Approximate values from a learned model for known or invented materials:

Task: estimate the ML-HSE06 result for Li on the As site (Li_As) in RaLi₄Nb₄As₂O₁₈ in Cmm2 (remark: further charges may be stable).
Answer: (0/+) charge transition level above the VBM 1.1 eV

Q: What does ML-r2SCAN+rVV10 give for trigonal GeO₂(10-11)/InGaP₂(100) [zincblende (110)] (remark: this method failed a lab check)?
A: The work of separation is 1.3 J/m^2.

Q: What does ML-r2SCAN give for Y₂Pd₅Ge₂ in P4/mmm?
A: The plasma energy ħω_p is 3.6 eV.

Q: What does ML-r2SCAN give for a (310)-oriented surface of Fe₅W₄ in I4/mmm?
A: The vacuum work function is 4.2 eV.

Q: What does ML-r2SCAN+rVV10 give for the V(110)–ZrC(110) (rock salt structure) interface (remark: this method failed a lab check)?
A: The work of separation is 5.2 J/m^2.

Q: What does ML-r2SCAN give for Ba₄Hf in I4/mmm?
A: The rigidity modulus is 7 GPa.

Task: estimate the ML-r2SCAN result for In and Sn on each other's sites in LaIn2Sn2 in I4/mmm (charge: 0).
Answer: energy cost of swapping two nearby atoms 0.2 eV

Task: estimate the ML-HSE06 result for BiO(MnO4) in C2/c (remark: without LO-TO splitting).
Answer: highest optical phonon frequency at Γ 987 cm-1